Surrogate-model predictions

## Hf2Ge(211) on top of MgCl2(0001)
estimated r2SCAN+rVV10 results
remark: this method failed a lab check: work of separation
work of separation per unit area: 0.2 J m-2

## Pm-3m ErMg(100) on Fm-3m RbF(100)
estimated r2SCAN+rVV10 results
remark: this method failed a lab check: work of separation
work of separation per unit area: 0.5 J m-2

## P63/mmc Ti2InN(0001) on I4/mmm Bi2O2Te(103)
estimated r2SCAN+rVV10 results
remark: this method failed a lab check: work of separation
work of separation per unit area: 3.8 J m-2

## I4/mmm HfH2(112) on Pm-3m YMg(110)
estimated r2SCAN+rVV10 results
work of separation per unit area: 2.2 J m-2

## La(001) on TiSi2(001) (C49 structure)
estimated r2SCAN+rVV10 results
remark: this method has passed no lab check, and failed one on pairs that react
interface separation energy: 2.4 J m-2

## P4/mmm NbIr(101) on I-42m Cu2ZnGeSe4(001)
estimated r2SCAN+rVV10 results
remark: this method failed a lab check: work of separation
work of separation per unit area: 2 J m-2

## Cmmm Nb5B6(010) on P-3m1 SnS2(0001)
estimated r2SCAN+rVV10 results
remark: this method failed a lab check: work of separation
work of separation per unit area: 3.3 J m-2

## ScPd3(110) on top of LaCuO3(01-12)
estimated r2SCAN+rVV10 results
work of separation per unit area: 4.4 J m-2

## P6/mmm YSi2(10-10) on Fm-3m InTe(111)
estimated r2SCAN+rVV10 results
work of separation per unit area: 1 J m-2

## Sn(100) on LaInO3(010) (orthorhombic perovskite structure)
estimated r2SCAN+rVV10 results
remark: this method failed a lab check: a work of adhesion's change between two substrates
interface separation energy: 1.7 J m-2

## Fm-3m NbN(100) on P6/mmm TiB2(10-12)
estimated r2SCAN+rVV10 results
work of separation per unit area: 4 J m-2

## Mo(110) on N-ended TaN(11−21) (ε-TaN structure)
estimated r2SCAN+rVV10 results
remark: this method has passed no lab check, and failed one on pairs that react
interface separation energy: 3.8 J m-2

## TaN(11-20) (P-62m) on top of PrCd(100)
estimated r2SCAN+rVV10 results
work of separation per unit area: 3 J m-2

## rhombohedral InSe(0001) on top of La2O2S(0001)
estimated r2SCAN+rVV10 results
work of separation per unit area: 0.4 J m-2

## TiRe(110) on top of Hf5Ge3(10-10)
estimated r2SCAN+rVV10 results
work of separation per unit area: 5.1 J m-2

## Pm-3m LaSn3(110) on P21/m TiS3(10-1)
estimated r2SCAN+rVV10 results
remark: this method failed a lab check: work of separation
work of separation per unit area: 1.2 J m-2

## Sc(0001) on a Si3N4(10−10) (β-silicon nitride type) substrate
estimated r2SCAN+rVV10 results
remark: this method failed its lab check
interface separation energy: 3.1 J m-2

## P-43m Cu3NbS4(100) on R-3c CaCO3(10-14)
estimated r2SCAN+rVV10 results
work of separation per unit area: 0.6 J m-2

## tetragonal MoO2(100) on top of ZrN(100)
estimated r2SCAN+rVV10 results
work of separation per unit area: 2.3 J m-2

## NiS(11-20) on top of CsAgO(110)
estimated r2SCAN+rVV10 results
remark: this method failed a lab check: work of separation
work of separation per unit area: 0.7 J m-2

## BiPO4(10-10) on top of CdO(100)
estimated r2SCAN+rVV10 results
work of separation per unit area: 0.9 J m-2

## cubic C(110) on top of cubic GeTe(110)
estimated r2SCAN+rVV10 results
work of separation per unit area: 3.1 J m-2

## Ce(001) on a C(110) (diamond type) substrate
estimated r2SCAN+rVV10 results
remark: this method failed its lab check
interface separation energy: 4.3 J m-2

## P4/mcc NbTe4(110) on R-3m Ba3As2O8(01-15)
estimated r2SCAN+rVV10 results
remark: this method failed a lab check: work of separation
work of separation per unit area: 0.3 J m-2